Rough figures, taken from calculations and perturbed at random

| Formula | System | Theory | Ε(+3/+2) measured down from the conduction band edge [eV] |
|---|---|---|---|
| monoclinic HfO2 | nearest-neighbour pair of Cu at an interstitial site and Si substituting for Hf | approximate HSE06 | 4.97 |